Estimated by a model fitted to DFT

Calculations on Ca migration by the vacancy mechanism in NiSi (space group Pnma) (orthorhombic, on Ni's site, paired with a vacancy of Ni) with ML-r²SCAN yield a migration barrier of 2.56 eV.
With surrogate r²SCAN, we obtain for Sb diffusing interstitially in fluorite-type calcium difluoride (q = +3) a migration barrier of 2.01 eV.
With ML-r²SCAN, we obtain for N diffusing interstitially in rutile germanium oxide (q = +2) a migration barrier of 1.24 eV.
With ML-estimated HSE, we obtain for Na migration by the vacancy mechanism in La2O3 (space group P-3m1) (hexagonal, on La's site, paired with a vacancy of La, charge -5) a migration barrier of 1.66 eV.
With ML-predicted r²SCAN, we obtain for vacancy-mediated Zr diffusion on the Zn sublattice in zinc monoxide (ZnO) (q = 0) a migration barrier of 1.49 eV.
Calculations on N diffusing interstitially in rhombohedral yttrium oxide fluoride (q = -1) with ML-estimated r²SCAN yield a migration barrier of 1.5 eV.
With ML-predicted r²SCAN, we obtain for Co migration by the interstitial mechanism in BN (space group F-43m) (zinc-blende, charge +2) a migration barrier of 1.48 eV.
Calculations on vacancy-mediated Te diffusion on the O sublattice in magnesium monoxide (MgO) (q = +2) with ML-r²SCAN yield a migration barrier of 3.24 eV.
With ML-predicted r²SCAN, we obtain for Mn diffusing interstitially in rhombohedral lanthanum aluminum oxide (q = +3) a migration barrier of 1.51 eV.
With estimated HSE, we obtain for W migration by the interstitial mechanism in Al2O3 (space group R-3c) (corundum, charge 0) a migration barrier of 2.6 eV.
With estimated r²SCAN, we obtain for Cu diffusing interstitially in ordered ferroelectric Hf0.5Zr0.5O2 (q = +1) a migration barrier of 1.14 eV.
Calculations on Re diffusing interstitially in zinc telluride (ZnTe) (q = +1) with ML-estimated r²SCAN yield a migration barrier of 1.1 eV.
Calculations on Ru diffusing interstitially in garnet Y3Al5O12 (q = +3) with surrogate HSE yield a migration barrier of 1.4 eV.
Calculations on Ti diffusing interstitially in 3C-carborundum (q = 0) with estimated r²SCAN yield a migration barrier of 2.27 eV.
Calculations on vacancy-mediated Te diffusion on the O sublattice in monoclinic zirconium oxide (q = 0) with estimated HSE yield a migration barrier of 3.02 eV.
With ML-estimated r²SCAN, we obtain for vacancy-mediated Mg diffusion on the Ge sublattice in germanium (Ge) (q = -4) a migration barrier of 1.45 eV.
Calculations on N migration by the vacancy mechanism in CdTe (space group F-43m) (zinc-blende, on Te's site, paired with a vacancy of Te, charge +2) with ML-r²SCAN yield a migration barrier of 1.37 eV.
With surrogate r²SCAN, we obtain for vacancy-mediated Pt diffusion on the N sublattice in titanium(III) nitride (TiN) a migration barrier of 3.64 eV.
With ML-predicted HSE, we obtain for Sb migration by the interstitial mechanism in Ga2O3 (space group C2/m) (β-phase, charge -1) a migration barrier of 0.46 eV.
Calculations on Sb migration by the interstitial mechanism in Si (space group Fd-3m) (diamond-cubic, charge -1) with estimated r²SCAN yield a migration barrier of 0.83 eV.
With surrogate HSE, we obtain for Ru migration by the interstitial mechanism in Cu2O (space group Pn-3m) (cuprite, charge +4) a migration barrier of 1.42 eV.
Calculations on Ba diffusing interstitially in diamond-cubic carbon (q = +2) with surrogate r²SCAN yield a migration barrier of 2.86 eV.
Calculations on vacancy-mediated P diffusion on the Ta sublattice in bcc elemental tantalum with ML-r²SCAN yield a migration barrier of 1.16 eV.
With ML-estimated r²SCAN, we obtain for Lu diffusing interstitially in bixbyite yttrium(III) oxide (q = +3) a migration barrier of 1.93 eV.
With surrogate HSE, we obtain for Na migration by the vacancy mechanism in GaSb (space group F-43m) (zinc-blende, on Ga's site, paired with a vacancy of Ga, charge +1) a migration barrier of 1.7 eV.
Calculations on Ru diffusing interstitially in orthorhombic disilicon dinitride oxide (q = 0) with ML-predicted r²SCAN yield a migration barrier of 0.72 eV.
Calculations on vacancy-mediated Au diffusion on the Pt sublattice in platinum (Pt) with ML-estimated r²SCAN yield a migration barrier of 1.51 eV.
With surrogate HSE, we obtain for vacancy-mediated I diffusion on the O sublattice in tetragonal strontium titanium oxide (q = +1) a migration barrier of 2.39 eV.
Calculations on Mo diffusing interstitially in bixbyite indium sesquioxide (q = +4) with estimated r²SCAN yield a migration barrier of 1.8 eV.
Calculations on Sb migration by the interstitial mechanism in ZrSiO4 (space group I41/amd) (zircon-type, charge -1) with estimated r²SCAN yield a migration barrier of 0.5 eV.
With ML-r²SCAN, we obtain for Hf diffusing interstitially in wurtzite beryllium monoxide (q = 0) a migration barrier of 1.42 eV.
Calculations on vacancy-mediated Mn diffusion on the Si sublattice in C54 titanium disilicide with surrogate r²SCAN yield a migration barrier of 1.23 eV.